Machine-learning estimates, not calculations

Q: What does ML-r²SCAN+rVV10 give for an AlTi4N3(0001) (P63/mmc)/HfSiS(001) (P4/nmm) stack?
A: The work of separation is 3.03 J/m².

Task: estimate the ML-r²SCAN+rVV10 result for a Si(111) (Fd-3m)/GaN(100) (F-43m) stack.
Answer: work of separation 4.19 J/m²

Q: What does ML-r²SCAN+rVV10 give for a CuS(0001) (P63/mmc)/WSi2(110) (I4/mmm) stack?
A: The work of separation is 1.92 J/m².

Task: estimate the ML-r²SCAN+rVV10 result for an Au(110) (Fm-3m)/LaMg(100) (Pm-3m) stack.
Answer: work of separation 3.45 J/m²

Q: What does ML-r²SCAN+rVV10 give for Fddd Ag2SeO4(011) on F-43m CuI(110)?
A: The work of separation is 0.58 J/m².

Task: estimate the ML-r²SCAN+rVV10 result for a Mo2C(010) (Pbcn)/MoP2(010) (Cmc21) stack.
Answer: work of separation 3.15 J/m²

Q: What does ML-r²SCAN+rVV10 give for a HfMo2(100) (Fd-3m)/DyCl3(001) (Cmcm) stack (remark: this method failed a lab check: work of separation)?
A: The work of separation is 1.31 J/m².

Task: estimate the ML-r²SCAN+rVV10 result for R-3c LaCuO3(11-20) on P-421c Pd4Se(100).
Answer: work of separation 2 J/m²

Task: estimate the ML-r²SCAN+rVV10 result for a GaF3(0001) (R-3c)/SnS2(0001) (P-3m1) stack.
Answer: work of separation 0.14 J/m²

Task: estimate the ML-r²SCAN+rVV10 result for a TiRe(110) (Pm-3m)/Li2Se(111) (Fm-3m) stack (remark: this method failed a lab check: work of separation).
Answer: work of separation 0.86 J/m²

Task: estimate the ML-r²SCAN+rVV10 result for P212121 BaGeO3(001) on P63/mmc WSe2(0001).
Answer: work of separation 0.35 J/m²

Task: estimate the ML-r²SCAN+rVV10 result for I4/mmm MoSi2(001) on Pa-3 MgSe2(100) (remark: this method failed a lab check: work of separation).
Answer: work of separation 1.12 J/m²

Q: What does ML-r²SCAN+rVV10 give for a Ga2O3(01-12) (R-3c)/BN(100) (F-43m) stack?
A: The work of separation is 3.93 J/m².

Task: estimate the ML-r²SCAN+rVV10 result for a RhSi(110) (P213)/Li2S(110) (Fm-3m) stack (remark: this method failed a lab check: work of separation).
Answer: work of separation 0.8 J/m²

Task: estimate the ML-r²SCAN+rVV10 result for a NdCd(110) (Pm-3m)/MgGeO3(110) (C2/c) stack (remark: this method failed a lab check: work of separation).
Answer: work of separation 1.45 J/m²

Q: What does ML-r²SCAN+rVV10 give for a NiSi2(111) (Fm-3m)/TeO3(0001) (R-3c) stack (remark: this method failed a lab check: work of separation)?
A: The work of separation is 4.51 J/m².